compound	space group	case	functional	remark	result
Cr2CAs	R-3m, rhombohedral	-	ML-r2SCAN meta-GGA	-	shear modulus 92 GPa
F-43m ScPtSb(110) on P63/mmc MoSe2(0001)	-	-	ML-r2SCAN+rVV10 with HSE06 band edges	-	valence offset (film less substrate) 1.14 eV
calcium chromium oxide (Ca3CrO)	Pm-3m, cubic	-	ML-r2SCAN meta-GGA	-	resistivity at 300 K 34.6 μΩ cm
C2/m Al2O3(100) on Fd-3m Si(111), fit 2	-	-	ML-r2SCAN+rVV10 with HSE06 band edges	-	valence offset (film less substrate) -3.94 eV
BeO (beryllium monoxide)	P6_3mc, hexagonal	H_i	ML-HSE06 hybrid DFT	further charges may be stable	transition level above valence band (+1/0) 5.42 eV
Hf3Ta/a-Al2O3 stack	-	-	ML-r2SCAN meta-GGA	a learned potential made the glass; this method failed a lab check	effective work function 3.66 eV
Mg7Sc14OsS30	P212121	-	ML-r2SCAN meta-GGA	-	mean lattice thermal conductivity with one isotope of each element at 300 K by the Boltzmann equation in r2SCAN 3.06 W/(m K)
a-Sb62Se38	-	-	ML-r2SCAN with HSE06's shift	a learned potential made the glass; this method failed a lab check	estimated Tauc gap 0.48 eV
a-As51Sb27Te22	-	-	ML-HSE06 hybrid DFT	a learned potential made the glass	estimated gap without tail states 1.30 eV
junction between InAlAs (50% In) and GaAsP (6.25% P), pseudomorphic on In0.0625Ga0.9375As(001)	-	-	ML-HSE06 with spin–orbit coupling	this method failed a lab check	hole barrier from the first layer into the second -0.13 eV
neptunium titanium bromide (Np6TiBr11)	P-1, triclinic	(100) surface	ML-r2SCAN+rVV10	-	surface energy 0.22 J/m²
largely disordered Lu3W/a-HfO2 stack	-	-	ML-r2SCAN meta-GGA	a learned potential made the glass; this method failed a lab check	effective work function 3.39 eV